Estimated by a model fitted to DFT

{"formula": "ZB GaAs", "case": "nearest-neighbor pair of a V_As vacancy and yttrium on the gallium site", "xc": "ML-estimated HSE06", "binding energy at E_F = mid-gap [eV]": 0.79}
{"formula": "wurtzite AlN", "sg": "P63mc", "case": "Sc on Al's site next to interstitial vanadium (V, which isn't a vacancy)", "xc": "estimated HSE06", "E_bind (Fermi level at the conduction band minimum, > 0 is attractive) [eV]": 0.85}
{"formula": "silicon", "case": "As in place of one Si atom paired with Ge at a Si site", "xc": "ML-HSE06", "binding energy, neutral complex from neutral partners [eV]": -0.01}
{"formula": "alpha-quartz GeO2", "sg": "P3121", "case": "complex of substitutional carbon on the oxygen sublattice and a scandium atom occupying a germanium site", "xc": "estimated HSE06", "binding energy (positive if they attract) (Fermi level at the host's own trapped hole's level) [eV]": 4.17}
{"formula": "cubic diamond (carbon)", "case": "complex of vanadium on a lattice site and a H interstitial", "xc": "surrogate HSE06", "binding energy for (vanadium(C)-H(i))⁺¹ from vanadium(C)⁺¹ + H(i)⁰ (energy released on pairing) [eV]": 0.93}
{"formula": "HfZrO4", "sg": "Pc", "case": "substitutional Ta on the Zr sublattice paired with interstitial H, an ordered alloy", "xc": "ML-HSE06", "binding energy (positive if they attract) (between neutral defects) [eV]": 2.3}
{"formula": "bulk 2H-MoS2", "case": "one F atom in place of a host S atom directly beside the Se_S substitutional defect", "xc": "estimated HSE06", "complex binding energy, F_S(+1) + Se_S(0) → F_S–Se_S(+1) [eV]": 0.03}
{"formula": "cassiterite (SnO2)", "case": "complex of the O vacancy and the Mg-on-Sn substitution at nearest-neighbour separation", "xc": "ML-estimated HSE06", "binding energy evaluated at the valence band's top [eV]": 0.67}
{"formula": "α-quartz SiO2", "case": "Li_Si-Y_Si pair", "xc": "ML-estimated HSE06", "binding energy in the neutral charge state [eV]": 3.28}
{"formula": "wurtzite GaN", "sg": "P63mc", "case": "Ti atom occupying a Ga site next to Y replacing a Ga atom", "xc": "ML-HSE06", "binding energy of the neutral pair [eV]": 0.14}
{"formula": "zircon, ZrSiO4", "case": "substitutional Ag on the Zr sublattice paired with a vacancy on the Si site", "xc": "surrogate HSE06", "fixed-charge binding energy for Ag_Zr(-3) + v_Si(-1) → Ag_Zr–v_Si(-4) [eV]": -0.27}
{"formula": "zinc-blende GaSb", "sg": "F-43m", "case": "Sr on the Ga sublattice as a nearest neighbour of the Te_Sb substitutional defect", "xc": "surrogate HSE06", "complex binding energy with E_F at the conduction band's bottom [eV]": 0.55}